## CaZnIn₄Ge₂N₈ in Pm
ML-r²SCANh results
electronic permittivity: 5.9